Task: estimate the ML-r2SCAN result for tetragonal ZnIn2Ga2 (#127).
Answer: second-order elastic constant C66 9.6 GPa

Task: estimate the ML-r2SCAN result for CaSc2Zn3 (P4/mmm).
Answer: second-order elastic constant C66 60.1 GPa

Q: What does ML-r2SCAN give for tetragonal Hf3Au2 (#139)?
A: The second-order elastic constant C66 is 67.2 GPa.

Task: estimate the ML-r2SCAN result for tetragonal AlZnCr2Sn6 (#127).
Answer: second-order elastic constant C66 35.3 GPa

Task: estimate the ML-r2SCAN result for tetragonal InAg2BSe4 (#121).
Answer: second-order elastic constant C66 23.7 GPa

Q: What does ML-r2SCAN give for Ta3B (Cmcm)?
A: The second-order elastic constant C66 is 125.9 GPa.

Q: What does ML-r2SCAN+U give for monoclinic Zn2(AsO4)Li (#11)?
A: The second-order elastic constant C66 is 23.6 GPa.

Task: estimate the ML-r2SCAN result for LaCr2As2 (I4/mmm).
Answer: second-order elastic constant C66 42.7 GPa

Task: estimate the ML-r2SCAN result for TiCrAg6 (P4/mmm).
Answer: second-order elastic constant C66 34.1 GPa

Task: estimate the ML-r2SCAN result for tetragonal MgPt2 (#139).
Answer: second-order elastic constant C66 70.7 GPa

Q: What does ML-r2SCAN give for SrAl2SiS6 (P1)?
A: The second-order elastic constant C66 is 17.5 GPa.

Q: What does ML-r2SCAN give for monoclinic Ba2Zn2Al (#12)?
A: The second-order elastic constant C66 is 13.0 GPa.

Q: What does ML-r2SCAN give for orthorhombic Ba2Ca3P10Ru5O40 (#32)?
A: The second-order elastic constant C66 is 44.2 GPa.

Q: What does ML-r2SCAN give for orthorhombic ZnGa2Fe2Ni6Ge (#62)?
A: The second-order elastic constant C66 is 81.1 GPa.

Q: What does ML-r2SCAN give for tetragonal Ba12Sr4Mg3ZnNi2 (#123)?
A: The second-order elastic constant C66 is 8.6 GPa.

Q: What does ML-r2SCAN give for monoclinic Pd2ZnAu4 (#12)?
A: The second-order elastic constant C66 is 49.6 GPa.

Task: estimate the ML-r2SCAN+rVV10 result for C4H5N3O (P-1).
Answer: second-order elastic constant C66 12.4 GPa

Task: estimate the ML-r2SCAN result for tetragonal AlFeRhAs2 (#119).
Answer: second-order elastic constant C66 38.6 GPa

Q: What does ML-r2SCAN give for orthorhombic HfMnSi2 (#55)?
A: The second-order elastic constant C66 is 120.8 GPa.

Q: What does ML-r2SCAN give for monoclinic Sc5BiSe5 (#12)?
A: The second-order elastic constant C66 is 31.9 GPa.

Task: estimate the ML-r2SCAN+U result for Fe4OsO8 (C2/m).
Answer: second-order elastic constant C66 65.4 GPa

Q: What does ML-r2SCAN+rVV10 give for orthorhombic MgCdSe2 (#26)?
A: The second-order elastic constant C66 is 13.5 GPa.

Task: estimate the ML-r2SCAN result for tetragonal Zr3Si4Cu (#123).
Answer: second-order elastic constant C66 112.7 GPa

Q: What does ML-r2SCAN+rVV10 give for monoclinic N2H4F2O6Pb2S2 (#15)?
A: The second-order elastic constant C66 is 15.5 GPa.